# Properties predicted by machine learning for materials that may not exist (not calculations)

With ML-HSE06, we obtain for a vanadium dopant on a silicon site in N₄Si₂W in R3m (remark: further charges may be stable) a transition level above valence band (0/-1) of 1.6 eV.